# Predictions of a model fitted to DFT for possibly hypothetical materials (not first-principles results)

crystal & space group & case & functional & remark & (0/−1) defect level above the top of the valence band [eV] \\
\hline
S$_{3}$Sb$_{2}$ & P$\bar{3}$m1, trigonal & S-site vacancy & ML-r2SCAN+rVV10 with HSE06 band edges & further charges may be stable & 0.7 \\
palladium dioxide (PdO$_{2}$) & P4$_{2}$/mnm, tetragonal & N dopant on an O site & ML-PBE0 & further charges may be stable & 1.4 \\
Li$_{6}$Ag$_{4}$Se$_{4}$S$_{13}$ & P1, triclinic & interstitial Li & ML-r2SCAN with HSE06 band edges & further charges may be stable & 1.8 \\
K3GaN2 & P21/c & Ga on N's site & ML-DD-RSH-CAM & further charges may be stable & 2.4 \\
Ga2SiSe & I-42d & C on Si's site & ML-DD-RSH-CAM & further charges may be stable & 1.5 \\
B3 beryllium telluride & - & As dopant on a Te site & ML-r2SCAN with HSE06 band edges & further charges may be stable & 0.3 \\
zinc(II) selenide (ZnSe) & F$\bar{4}$3m, cubic & N dopant on a Se site & ML-r2SCAN with HSE06 band edges & further charges may be stable & 0.1 \\
CdGeSbP & Cc & C on P's site & ML-r2SCAN with HSE06 band edges & further charges may be stable & 0.0 \\